Estimates for ideal, clean interfaces

## trigonal Er₂O₂Se(01-11)/chalcopyrite AgGaTe₂(110) interface
surrogate r²SCAN+rVV10 results
work of separation per unit area: 0.6 J m-2

## Im-3m Nb(111) on Fm-3m CaF2(111)
surrogate r²SCAN+rVV10 results
remark: this method failed a lab check: work of separation
work of separation per unit area: 1 J m-2

## Pm-3m HfIr3(111) on Pnma YScO3(110)
surrogate r²SCAN+rVV10 results
remark: this method failed a lab check: work of separation
work of separation per unit area: 2.1 J m-2

## Fm-3m PaAs(100) on Im-3m W(100)
surrogate r²SCAN+rVV10 results
work of separation per unit area: 3.6 J m-2

## monoclinic SrAl₄O₇(100)/trigonal SrMg₂N₂(10-11) interface
surrogate r²SCAN+rVV10 results
work of separation per unit area: 0.9 J m-2

## rhombohedral RbTbS₂(0001)/orthorhombic BaAu₂P₄(001) interface
surrogate r²SCAN+rVV10 results
work of separation per unit area: 0.3 J m-2

## cubic SrF₂(110)/cubic KMgF₃(100) interface
surrogate r²SCAN+rVV10 results
work of separation per unit area: 1.1 J m-2

## orthorhombic BaH₂(001)/cubic NaCl(100) interface
surrogate r²SCAN+rVV10 results
work of separation per unit area: 0.3 J m-2

## trigonal Ta₂C(0001)/orthorhombic MoO₃(100) interface
surrogate r²SCAN+rVV10 results
remark: this method failed a lab check: work of separation
work of separation per unit area: 3.6 J m-2

## TiSi₂(010) [Fddd]/cubic BAs(110) interface
surrogate r²SCAN+rVV10 results
remark: this method failed a lab check: work of separation
work of separation per unit area: 1.9 J m-2

## rhombohedral Pd₂₀Te₇(11-20)/antifluorite Rh₂P(111) interface
surrogate r²SCAN+rVV10 results
work of separation per unit area: 2.5 J m-2

## Li(110)/rutile-structured SnO₂(100)
surrogate r²SCAN+rVV10 results
remark: this method failed a lab check: a work of adhesion's change between two substrates
interface separation energy: 3 J m-2

## Pna21 ZnCl2(010) on P-3m1 Mg3Sb2(10-11)
surrogate r²SCAN+rVV10 results
work of separation per unit area: 0.7 J m-2

## cubic Ca(111)/monoclinic Ti₈Se₃(001) interface
surrogate r²SCAN+rVV10 results
work of separation per unit area: 1.7 J m-2

## tetragonal ScVO₄(101)/tetragonal Sr₂TiO₄(001) interface
surrogate r²SCAN+rVV10 results
work of separation per unit area: 1.2 J m-2

## Ca(001) on PdSi(011) (MnP structure)
surrogate r²SCAN+rVV10 results
remark: this method has passed no lab check, and failed one on pairs that react
interface separation energy: 2.4 J m-2

## rhombohedral Ni₃S₂(10-11)/tetragonal HfH₂(101) interface
surrogate r²SCAN+rVV10 results
work of separation per unit area: 2 J m-2

## zinc-blende AlSb(110)/tetragonal Si₃Ge(112) [diamond structure (110)] interface
surrogate r²SCAN+rVV10 results
work of separation per unit area: 1.5 J m-2

## P63/mmc NiSb(0001) on Pm-3m YPt3(111)
surrogate r²SCAN+rVV10 results
work of separation per unit area: 3.3 J m-2

## P4/mmm MnPt(110) on F-43m AlSb(110)
surrogate r²SCAN+rVV10 results
remark: this method failed a lab check: work of separation
work of separation per unit area: 2.1 J m-2

## cubic HoTe(100)/tetragonal NbPd₃(001) interface
surrogate r²SCAN+rVV10 results
work of separation per unit area: 2.5 J m-2

## orthorhombic ZrPtGe(100)/monoclinic Bi₂O₃(10-1) interface
surrogate r²SCAN+rVV10 results
remark: this method failed a lab check: work of separation
work of separation per unit area: 3.3 J m-2

## tetragonal BaS₃(100)/cubic InP(111)A interface
surrogate r²SCAN+rVV10 results
work of separation per unit area: 1.2 J m-2

## P63mc InN(11-20) on Fd-3m Ge(110)
surrogate r²SCAN+rVV10 results
work of separation per unit area: 1.8 J m-2